Properties predicted by machine learning for possibly hypothetical materials (not calculations):

crystal & space group & case & theory & remark & result \\
\hline
ScB₁₂ (100) [Fm3̄m] on a Ru (0001) [P6₃/mmc] substrate & - & - & ML-r²SCAN+rVV10 & this method failed a lab check & work of separation 4.65 J/m^2 \\
Ag₉S₁₀Sc₇Se₈Y₂ & C2/m, monoclinic & - & ML-r2SCAN & without LO-TO splitting & highest Γ-point phonon frequency 328 1/cm \\
Cu & P63/mmc & Cu migration by the vacancy mechanism, path: the easiest & ML-r²SCAN on a learned potential's paths & - & E_mig 0.71 eV \\
CrLa₃N₅ & I4/mcm, tetragonal & (100)-oriented surface & ML-r2SCAN & - & ionization energy 2.34 eV \\
amorphous Si₃₂.₉Ti₄.₁O₄₀.₉N₂₂ & - & - & ML-r2SCAN & a learned potential made the glass & energy of formation -2.19 eV/atom \\
Cs₈I₆Pd & Fm3̄m, cubic & (111)-oriented surface & ML-r²SCAN+rVV10 & - & surface energy per unit area 0.17 J/m^2 \\
MnZr₃ & Pm3̄n, cubic & Mn–Zr exchange defect, charge: 0 & ML-r2SCAN & - & defect formation energy E_form of a closely spaced antisite pair 0.89 eV \\
Tb2NiSi & Amm2 & (010) surface & ML-r2SCAN & - & work function φ 3.02 eV \\
BiInS₂ & P3̄m1, trigonal & Bi–S exchange defect, charge: 0 & ML-r²SCAN+rVV10 & - & defect formation energy E_form of a closely spaced antisite pair 0.95 eV \\
nickel sulphate & Cmcm, orthorhombic & carbon substituting for oxygen & ML-DD-RSH-CAM & further charges may be stable & charge-state transition level (0/-1) referenced to the VBM 4.81 eV \\
interface of InAs with InGaAs (62.5% In), pseudomorphic on AlP(001) & - & - & ML-HSE06 + SOC & this method failed a lab check & valence band offset ΔEv (positive if lower in In₀.₆₂₅Ga₀.₃₇₅As) 0.12 eV \\
HfRu/Ge (001) metal-semiconductor junction & - & - & ML-r²SCAN with HSE06 band edges & this method failed a lab check & electron injection barrier 0.47 eV \\